Within ML-r²SCAN with HSE06 band edges, aluminum-site iron in Al$_2$Ca$_3$Ge$_3$O$_{12}$ garnet (remark: further charges may be stable) is found to have a (0/−) charge transition level above the VBM of 4.56 eV.

Within ML-GGA-PBEsol, Mo2MnB2 (space group P4/mbm) is found to have a resistivity ρ at 300 K of 37.8 micro-ohm cm.